Task: estimate the ML-r²SCAN result for NbSbO4 (Cm, no. 8).
Answer: Poisson ratio 0.269

Task: estimate the ML-r2SCAN+rVV10 with HSE06 band edges result for a trigonal Nd2O2Se(01-11)/tetragonal AgInS2(110) junction (remark: 4f levels left out).
Answer: conduction offset (film less substrate) 1.71 eV

Q: What does ML-r2SCAN+rVV10 give for CaRhO2F (P4mm, no. 99)?
A: The vibrational free energy (1000 K) is -232 meV/atom.

Task: estimate the ML-r²SCAN result for Ga4ZnPt2 (C2/m, no. 12).
Answer: interband ε2 (0.75 eV) 46.3

Task: estimate the ML-r2SCAN with spin–orbit coupling result for K2RbBr3 (P-3m1, no. 164).
Answer: r2SCAN gap with the coupling 4.94 eV

Q: What does ML-r2SCAN+rVV10 give for Cu2ZnBr4 (I-42m)?
A: The vibrational free energy (200 K) is -14.5 meV/atom.

Q: What does ML-r2SCAN+rVV10 give for CaSr2Al2P4 (C2/m)?
A: The distance to the next conduction band is 1.02 eV.

Task: estimate the ML-r²SCAN result for RhAl4V5 (P4/mmm, no. 123).
Answer: elastic constant (C11) 205 GPa

Task: estimate the ML-r²SCAN result for In7Si8NiRu7Rh (R-3m, no. 166).
Answer: sunlight absorbed by an opaque piece 50.3 %

Q: What does ML-r²SCAN give for NiRb2S2 (Immm, no. 71)?
A: The r2SCAN gap without the coupling is 1.16 eV.

Q: What does ML-r²SCAN give for Y10Si3B3 (Fmm2, no. 42)?
A: The reflectance (550 nm) is 45.9 %.

Task: estimate the ML-r²SCAN result for Si2HfN2 (R-3m, no. 166).
Answer: resistivity times mean free path 21.0 ×10⁻¹⁶ Ω m²

Q: What does ML-r²SCAN give for MnSc3Mg6 (Cmcm, no. 63)?
A: The interband ε2 (3 eV) is 8.8.

Task: estimate the ML-r2SCAN+rVV10 shifted to the HSE06 gap result for Bi2La2Se3S3 (P1, no. 1).
Answer: direct absorption at 589 nm 3.6 per μm

Task: estimate the ML-r2SCAN+U and HSE06 result for Ba12Cr8Te3WO36 (Amm2, no. 38).
Answer: largest harvesting figure 1.46 GPa

Q: What does ML-r²SCAN give for CoBaS2 (P2_1/m, no. 11) (for T = 300 K)?
A: The isochoric heat capacity is 1.64 MJ/(m³ K).